Estimates from a network trained on simulations:

## LaCd3Ag9PdI10 [C2/m]
ML-r2SCAN + SOC results
k-linear spin-splitting coefficient of the valence band: 0.0000 eV Å